Machine-learning estimates for materials that may not exist:

Calculations on LiPd2Ge (space group I4/mmm) with ML-r²SCAN yield a net spin moment of 0.00 μB/atom.
With ML-r²SCAN, we obtain for Si7Ru5 (space group Cmmm) a net spin moment of 0.00 μB/atom.
With ML-r²SCAN, we obtain for In4TiMg2 (space group Pcc2) a net spin moment of 0.00 μB/atom.
Calculations on IrNbTi4 (space group C2/m) with ML-r²SCAN yield a net spin moment of 0.00 μB/atom.
Calculations on Sn15AlO32 (space group Fmmm) with ML-r²SCAN yield a net spin moment of 0.00 μB/atom.
Calculations on Sb2Te4As3O6 (space group I41/a) with ML-r2SCANh yield a net spin moment of 0.00 μB/atom.
With ML-HSE06, we obtain for BaTe3O9 (space group P21/m) a net spin moment of 0.00 μB/atom.
With ML-r2SCAN+rVV10, we obtain for La5V3O7Se6 (space group Pmmn) a net spin moment of 0.19 μB/atom.
With ML-r²SCAN, we obtain for FeCuTeS (space group Pmm2) a net spin moment of 0.00 μB/atom.
With ML-HSE06, we obtain for Mn16CdBa7F48 (space group P3) a net spin moment of 0.21 μB/atom.
Calculations on Mn3AsPo2 (space group I4mm) with ML-r²SCAN yield a net spin moment of 0.00 μB/atom.
Calculations on HgO (space group P21/c) with ML-r²SCAN yield a net spin moment of 0.00 μB/atom.